Approximate values from a learned model for possibly hypothetical materials (not simulated directly)

Ca0.5Pb0.5SnO3/Ba0.5Sr0.5Hf0.75Ti0.25O3 on SrGeO3(001) by an ML model of a dielectric-dependent hybrid + SOC (remark: this method failed a lab check) -> valence-band edge of the first layer above that of the second layer 1.22 eV
SrZr0.5Ti0.5O3/LaScO3 on SrSnO3(001) by an ML model of a dielectric-dependent hybrid + SOC (remark: this method failed a lab check) -> valence-band edge of the first layer above that of the second layer -0.12 eV
β-Al0.25In0.5Ga1.25O3/β-Al0.25Ga1.75O3 on β-Ga2O3(−201) by an ML model of a dielectric-dependent hybrid + SOC (remark: this method failed a lab check) -> valence-band edge of the first layer above that of the second layer 0.38 eV
β-Al0.5In0.5GaO3/β-Al0.75Ga1.25O3 on β-Ga2O3(−201) by an ML model of a dielectric-dependent hybrid + SOC (remark: this method failed a lab check) -> valence-band edge of the first layer above that of the second layer 0.51 eV
PbHfO3/SrZrO3 on BiSc0.25In0.75O3(001) by an ML model of a dielectric-dependent hybrid + SOC (remark: this method failed a lab check) -> valence-band edge of the first layer above that of the second layer 1.22 eV
AgNbO3/AgTa0.25Sb0.75O3, coherently strained to (001)-oriented K0.5Ag0.5Nb0.75Sb0.25O3 by an ML model of a dielectric-dependent hybrid + SOC (remark: this method failed a lab check) -> valence-band edge of the first layer above that of the second layer 0.31 eV
β-(Al0.25Ga0.75)2O3/β-Al0.5In0.5GaO3, coherently strained to (001)-oriented β-Al0.5In0.25Ga1.25O3 by an ML model of a dielectric-dependent hybrid + SOC (remark: this method failed a lab check) -> valence-band edge of the first layer above that of the second layer -0.17 eV
Sr0.5Ca0.5SnO3/PbGeO3, coherently strained to (001)-oriented LaAl0.75Y0.25O3 by an ML model of a dielectric-dependent hybrid + SOC (remark: this method failed a lab check) -> valence-band edge of the first layer above that of the second layer -1.56 eV
PbSnO3/Sr0.5Ca0.5ZrO3 on LaLuO3(001) by an ML model of a dielectric-dependent hybrid + SOC (remark: this method failed a lab check) -> valence-band edge of the first layer above that of the second layer 0.90 eV
β-Al0.25In0.25Ga1.5O3/β-(Al0.75Ga0.25)2O3, coherently strained to (001)-oriented β-Al0.25In0.25Ga1.5O3 by an ML model of a dielectric-dependent hybrid + SOC (remark: this method failed a lab check) -> valence-band edge of the first layer above that of the second layer 0.28 eV
β-Ga2O3/β-(In0.25Ga0.75)2O3, coherently strained to (010)-oriented β-Al0.25In0.25Ga1.5O3 by an ML model of a dielectric-dependent hybrid + SOC (remark: this method failed a lab check) -> valence-band edge of the first layer above that of the second layer -0.02 eV
Ca0.5Pb0.5TiO3/AgTaO3 on SrTiO3(001) by an ML model of a dielectric-dependent hybrid + SOC (remark: this method failed a lab check) -> valence-band edge of the first layer above that of the second layer 0.78 eV
LaAl0.25Sc0.75O3/Sr0.5Pb0.5HfO3, coherently strained to (001)-oriented PrScO3 by an ML model of a dielectric-dependent hybrid + SOC (remark: this method failed a lab check) -> valence-band edge of the first layer above that of the second layer -0.76 eV
KNb0.5Sb0.5O3/AgNbO3, coherently strained to (001)-oriented SrTiO3 by an ML model of a dielectric-dependent hybrid + SOC (remark: this method failed a lab check) -> valence-band edge of the first layer above that of the second layer -1.34 eV
β-Al0.75Ga1.25O3/β-Al1.5In0.25Ga0.25O3 on β-Al0.5In0.25Ga1.25O3(010) by an ML model of a dielectric-dependent hybrid + SOC (remark: this method failed a lab check) -> valence-band edge of the first layer above that of the second layer 0.23 eV
BaTi0.5Ge0.5O3/BiScO3 on SrHf0.5Sn0.5O3(001) by an ML model of a dielectric-dependent hybrid + SOC (remark: this method failed a lab check) -> valence-band edge of the first layer above that of the second layer -0.65 eV